Estimates, from a fitted model

Columns: ML-estimated Debye temperature θ_D [kelvins]; ML-estimated thermal conductivity [W/m·K]; ML-estimated energy of formation [eV per atom]
Ba2PtO4 [Cmmm] 291 2.23 -2.14
Au4LuTl [F-43m] 152 20.1 -0.43
BaMg(SiO3)2 475 2.54 -3.32
CeBe11 814 34.3 -0.17
Te2PbAg2 135 0.379 -0.21
V0.87Nb0.13 353 23.2 -0.05
Ti0.85S0.15As 408 4.56 -0.96
SrNaSi3 348 8.1 -0.26
Sr2Cr3(PO)2 370 3.56 -1.61
Mn6Br3O2 242 2.31 -1.12
YFe9.3Mo2.7 405 7.1 -0.03
Zn0.97Cu0.03S 337 11.5 -1.03
KGe3Br13 120 0.57 -0.89
BaGeSe2 193 0.98 -1.29
TbTlCu4Bi2 180 18.8 -0.24
TbSi3Ni [Cmmm] 437 24.9 -0.68
NdCuP2 333 17.4 -0.97
TaRh2Pb2 177 7.9 -0.22
NdFe6Sn6 332 7.1 -0.18
K4TiBi2 137 0.89 -0.43
Ti4MnAs2 409 4.36 -0.80
Li2Nd6Zr6Sb2O27 471 1.47 -3.37
La3Al0.4Ga0.6 163 6.5 -0.36
SbPtP 364 14.8 -0.64